ML-r²SCAN+rVV10 with HSE06 band edges gives the PdBi<sub>2</sub>/1L-SnS junction (remark: this method failed a lab check) a Schottky barrier to the conduction band of 0.8 eV.

ML-r²SCAN+rVV10 with HSE06 band edges predicts that the NbSe<sub>2</sub>/1L-MoSi<sub>2</sub>N<sub>4</sub> junction (remark: this method failed a lab check) has a Schottky barrier to the conduction band of 1.9 eV.

ML-r²SCAN+rVV10 with HSE06 band edges predicts that the AuIn<sub>2</sub>(111)/1L-SnSe<sub>2</sub> junction (remark: this method failed a lab check) has a Schottky barrier to the conduction band of 0.0 eV.

ML-r²SCAN+rVV10 with HSE06 band edges predicts that the Tl(10-10)/1L-BiOBr junction (remark: this method failed a lab check) has a Schottky barrier to the conduction band of -0.5 eV.

ML-r²SCAN+rVV10 with HSE06 band edges predicts that the TiN(110)/1L-ZrNCl junction (remark: this method failed a lab check) has a Schottky barrier to the conduction band of -0.2 eV.

ML-r²SCAN+rVV10 with HSE06 band edges predicts that the Os(0001)/1L-HfS<sub>2</sub> junction (remark: this method failed a lab check) has a Schottky barrier to the conduction band of 0.4 eV.

ML-r²SCAN+rVV10 with HSE06 band edges gives the PtTe/1L-MoSi<sub>2</sub>N<sub>4</sub> junction (remark: this method failed a lab check) a Schottky barrier to the conduction band of 1.1 eV.

ML-r²SCAN+rVV10 with HSE06 band edges gives the NiSi<sub>2</sub>(111)/1L-PbI<sub>2</sub> junction (remark: this method failed a lab check) a Schottky barrier to the conduction band of 0.2 eV.

ML-r²SCAN+rVV10 with HSE06 band edges gives monolayer WSSe (Se side down) on HfSiS (remark: this method failed a lab check) a Schottky barrier to the conduction band of 1.5 eV.

ML-r²SCAN+rVV10 with HSE06 band edges predicts that the HfSiS/1L-PtTe<sub>2</sub> junction (remark: this method failed a lab check) has a Schottky barrier to the conduction band of 0.8 eV.

ML-r²SCAN+rVV10 with HSE06 band edges predicts that the VN(100)/1L-SnSe<sub>2</sub> junction (remark: this method failed a lab check) has a Schottky barrier to the conduction band of 0.0 eV.

ML-r²SCAN+rVV10 with HSE06 band edges predicts that the VS<sub>2</sub>/1L-MoSSe (Se side down) junction (remark: this method failed a lab check) has a Schottky barrier to the conduction band of 1.7 eV.

ML-r²SCAN+rVV10 with HSE06 band edges predicts that the PdTe<sub>2</sub>/1L-Bi<sub>2</sub>Se<sub>3</sub> junction (remark: this method failed a lab check) has a Schottky barrier to the conduction band of -0.6 eV.

ML-r²SCAN+rVV10 with HSE06 band edges predicts that the VS<sub>2</sub>/1L-WS<sub>2</sub> junction (remark: this method failed a lab check) has a Schottky barrier to the conduction band of 1.7 eV.

ML-r²SCAN+rVV10 with HSE06 band edges predicts that the CoSi<sub>2</sub>(111)/1L-GaTe junction (remark: this method failed a lab check) has a Schottky barrier to the conduction band of 1.3 eV.

ML-r²SCAN+rVV10 with HSE06 band edges gives the Tl(10-10)/1L-WSSe (Se side down) junction (remark: this method failed a lab check) a Schottky barrier to the conduction band of 0.6 eV.

ML-r²SCAN+rVV10 with HSE06 band edges predicts that monolayer MoSi2N4 on Ni(111) (remark: this method failed a lab check) has a Schottky barrier to the conduction band of 0.2 eV.

ML-r²SCAN+rVV10 with HSE06 band edges gives monolayer Bi2Te3 on Pt(110) (remark: this method failed a lab check) a Schottky barrier to the conduction band of -0.4 eV.

ML-r²SCAN+rVV10 with HSE06 band edges predicts that the Bi(0001)/1L-PdS<sub>2</sub> junction (remark: this method failed a lab check) has a Schottky barrier to the conduction band of 0.4 eV.

ML-r²SCAN+rVV10 with HSE06 band edges gives the Ru(10-10)/1L-WSi<sub>2</sub>N<sub>4</sub> junction (remark: this method failed a lab check) a Schottky barrier to the conduction band of 0.6 eV.

ML-r²SCAN+rVV10 with HSE06 band edges predicts that the Mg(10-10)/1L-GaTe junction (remark: this method failed a lab check) has a Schottky barrier to the conduction band of 0.4 eV.

ML-r²SCAN+rVV10 with HSE06 band edges gives the IrO<sub>2</sub>(110)/1L-SnS<sub>2</sub> junction (remark: this method failed a lab check) a Schottky barrier to the conduction band of 0.9 eV.

ML-r²SCAN+rVV10 with HSE06 band edges gives the MoSi<sub>2</sub>(110)/1L-WS<sub>2</sub> junction (remark: this method failed a lab check) a Schottky barrier to the conduction band of 0.5 eV.

ML-r²SCAN+rVV10 with HSE06 band edges predicts that monolayer MoSSe (Se side down) on NiTe2 (remark: this method failed a lab check) has a Schottky barrier to the conduction band of 1.0 eV.